Machine-learning estimates, not calculations

When the Nb–Sn complex (Nb_W–Sn_W) in 2H-tungsten diselenide is calculated with ML-HSE06, the complex binding energy (energy released on pairing) for (Nb_W–Sn_W) (q = -2) formed from Nb_W (q = -1) + Sn_W (q = -1) is -0.5 eV.